# Properties predicted by machine learning for real and hypothetical materials (not calculations)

Na3SbS4 (space group P-1), (001) surface
functional: an ML model of the study of adsorption in HSE06 (starting from r2SCAN's structures)
adsorption energy of H by HSE06: 0.63 eV

CaAl2O4 (space group P6322, No. 182)
functional: ML-DD-RSH-CAM with spin-orbit coupling
estimated band gap: 7.99 eV

HfTe2 bilayer
functional: ML-r2SCAN+rVV10
remark: this method failed a lab check
work of separation: 0.310 J/m²

Ra2La2O5 (space group R-3m, No. 166), (0001)-oriented surface
functional: ML-r2SCAN+rVV10
ionization energy: 3.38 eV

CaTiCu5 (space group I-4m2, No. 119), (1 1 0)-oriented surface
functional: ML-DFT (r2SCAN)
adsorption energy of H by r2SCAN: -0.78 eV

NaDy2CuS4 (space group Cmcm, No. 63)
functional: ML-GW (G0W0@r2SCAN)
remark: 4f levels left out
estimated band gap: 1.92 eV

Ga2Ti49O25 (space group P3m1, No. 156)
functional: ML-DFT (r2SCAN)
plasma frequency: 1.70 eV

amorphous Si42Ge30Ti28 oxide
functional: ML-r2SCAN+rVV10
remark: a learned potential made the glass
formation energy: -2.66 eV/atom